Surrogate-model predictions for materials that may not exist (not simulated directly)

Formula, Space group, System, Functional, Remark, Result
EuPdAg₄Si₂, P4/mmm, (113) face, ML-DFT (r2SCAN), -, surface energy 1.0 J/m²
BiTePtSe₅, P1̄, "neutral point defect V_{Te}, Te-rich regime", ML-DFT (r2SCAN), -, formation energy 0.8 eV
rock-salt HoSb, -, -, ML-DFT-PBEsol, -, phonon-limited resistivity at 300 K 20 μΩ cm
Cu(001)–N-terminated Ti₃AlN(001) (antiperovskite structure) interface, -, -, ML-r²SCAN+rVV10, this method failed a lab check, work of separation 2.9 J/m²
Y2Rh3GeSn4, P-4m2, -, ML-DFT (r2SCAN), -, plasma frequency 4.3 eV
Sr0.5Pb0.5HfO3/Ba0.5Sr0.5Zr0.75Sn0.25O3 on PrScO3(001), -, -, an ML model of a dielectric-dependent hybrid + SOC, this method failed a lab check, electron barrier from the first layer into the second 0.6 eV
Tl2CdZnF6, P4/mmm, -, ML-DFT (r2SCAN), without LO-TO splitting, highest zone-center phonon 456 cm⁻¹
Be₂SiC₂, P4₂/nmc, -, ML-GW (G0W0@r²SCAN), -, predicted band gap 2.0 eV